Predictions of a model fitted to DFT (not first-principles results).

ML-r²SCAN run on Y6C3Te2 (C2/m, no. 12), Te and Y on each other's sites, charge: 0 finished: antisite pair formation energy (nearby sites) = 6.9 eV
ML-r2SCAN+rVV10 with HSE06 band edges run on single-layer MoSi2N4 on a Hf(0001) electrode (remark: this method failed a lab check) finished: electron Schottky barrier = 0.1 eV
ML-r²SCAN run on CaCoIrB2 (I-4m2, no. 119) finished: estimated energy band gap = 0.0 eV
ML-r2SCAN+rVV10 with HSE06 band edges run on trigonal SrZn2P2(0001) with a rhombohedral CaMgC2O6(10-14) overlayer finished: VBO (CaMgC2O6 relative to SrZn2P2) = -3.9 eV
ML-r2SCAN with HSE06 band edges run on Si(110) contacted by RhGe, with segregated Al (remark: this method failed a lab check) finished: electron Schottky barrier = 0.6 eV
ML-r²SCAN run on a-Ge-Te-Sb-Si (34 at.% Te, 16 at.% Sb and 14 at.% Si, balance Ge) (remark: a learned potential made the glass) finished: static relative permittivity = 24
an ML model of a dielectric-dependent hybrid+SOC run on Sr0.5Ca0.5Zr0.75Hf0.25O3–BiInO3 heterointerface on a (001) SrSnO3 substrate (remark: this method failed a lab check) finished: VBO (Sr0.5Ca0.5Zr0.75Hf0.25O3 relative to BiInO3) = -1.3 eV
ML-r2SCAN+rVV10 run on Rb2CoTe2 (Ibam, no. 72) finished: effective mass of a hole (m*h) = 3 mₑ
ML-r²SCAN run on Sm3Mg3IrPdCu (P-6, no. 174) finished: bulk modulus = 72 GPa
ML-r²SCAN run on InP(001) contacted by HfSi2 finished: interfacial energy σ = -0.1 J m⁻²
ML-r2SCAN with HSE06 band edges run on AlV3O9 (C2/c), Si on Al's site (remark: further charges may be stable) finished: donor level (+/0) above Ev = 3.1 eV
ML-r²SCAN run on scandium trifluoride (Pnma, no. 62), (110) surface, from the bulk band edges finished: IP = 11.0 eV
ML-r²SCAN run on SrScAg2Sb2 (P-3m1, no. 164) finished: modulus of rigidity (G) = 26 GPa
ML-r²SCAN run on ZnS(110) contacted by VNi2Ga finished: interfacial energy σ = 0.8 J m⁻²
ML-r²SCAN run on PdAu2Ge4 (P2/m, no. 10), neutral Pd vacancy (V_{Pd}), under palladium-rich conditions finished: defect formation energy = 1.8 eV
ML-r²SCAN run on Sr2Zn2ZrO6 (C2/m, no. 12) finished: bulk modulus = 100 GPa